* RaSr₂CaPd₂O₆ (space group P1̄): ML-DFT-r2SCAN (remark: without LO-TO splitting) highest Γ-point phonon frequency 621 cm-1
* AcBiO₄ (space group C2/c), Bi-on-Ac antisite: ML-DFT-HSE06 (remark: further charges may be stable) (1+/0) defect level above the top of the valence band 0.9 eV
* Ba2Mg2Tb2TeO10 (space group Cmce): ML-DFT-r2SCAN (remark: without LO-TO splitting) highest Γ-point phonon frequency 761 cm-1
* VP₄ deposited on 4H-SiC (0001): ML-r²SCAN with HSE06 band edges (remark: this method failed a lab check) n-type Schottky barrier height 0.7 eV
* Li₆BaO₄ (space group P4₂/nmc): ML-r²SCAN+U ΔEf -2.1 eV per atom
* MgAl2S4 (space group Fd-3m), at 300 K: ML-DFT-r2SCAN lattice thermal conductivity without isotope scattering 11 W/m·K
* yttrium bromide (YBr₃) (space group Pnma), Y self-interstitial, in the growth environment that most promotes this defect: ML-r²SCAN with HSE06 band edges (remark: further charges may be stable) formation energy with the Fermi level at midgap -0.8 eV
* Au (100)/monolayer BiOI: ML-r²SCAN+rVV10 with HSE06 band edges (remark: this method failed a lab check) n-type Schottky barrier height -0.3 eV
* SiO₂/HfO₂ (amorphous, oxide dipole layer with B/Tm = 75/25): ML-DFT-r2SCAN (remark: a learned potential made the glass; this method failed a lab check; the HfO2 is largely crystalline) threshold-voltage change (ΔVTH) -0.19 V
* Rb₃NbO₄ (space group Pnma): ML-DD-RSH-CAM with spin-orbit coupling predicted E_gap 7.8 eV
* ThSnO₄ (space group I4₁/a), (101)-oriented surface, from the bulk band edges: ML-DFT-r2SCAN ionisation energy 6.6 eV
* FrSrMgInSe₄ (space group Imma), (031)-oriented surface: ML-DFT-r2SCAN surface energy γ 0.3 J m⁻²
* CaSn(NH3)2(OH)6 (space group P-1): ML-DFT-HSE06 optical permittivity ε_opt 2.5
* AlAu on top of amorphous HfO₂: ML-DFT-r2SCAN (remark: a learned potential made the glass; this method failed a lab check) gate electrode EWF 3.7 eV
* lithium niobate (LiNbO₃) (space group R3̄): ML-DFT-r2SCAN (remark: without LO-TO splitting) highest Γ-point phonon frequency 773 cm-1
* CaMgSiO₄(OH) (space group P2₁2₁2₁): ML-r²SCAN+U and HSE06 optical permittivity ε_opt 2.7
* Ti-terminated Ti₃AlC₂ (0001)/Nb (110) interface: ML-r²SCAN+rVV10 (remark: this method failed a lab check) W_sep 4.4 J m⁻²
* cubic V₃Sn (110) on cubic SrTe (100): ML-r²SCAN+rVV10 with HSE06 band edges (remark: this method failed a lab check) n-type Schottky barrier height 0.3 eV
* amorphous As69Se27Te4: ML-DFT-HSE06 (remark: a learned potential made the glass) predicted band gap (tail states excluded) 1.8 eV
* BaBi3 (space group C2/m): ML-DFT-r2SCAN bulk modulus B0 29 GPa
* Zn0.625Cd0.375Se0.4375Te0.5625/ZnS0.0625Te0.9375 on Zn0.125Cd0.875Se(001): ML-HSE06+SOC (remark: this method failed a lab check) electron barrier from the first layer into the second layer 0.6 eV
* TiFeRuSi (space group F4̄3m), Si-site In, in the growth environment that most promotes this defect: ML-r²SCAN with HSE06 band edges (remark: further charges may be stable) formation energy with the Fermi level at midgap 1.0 eV
* Co₂V (space group Fmmm): ML-DFT-r2SCAN bulk modulus B0 204 GPa
* KLiLu₂B₂TeS₁₀ (space group P3̄m1): ML-DFT-r2SCAN rigidity modulus 12 GPa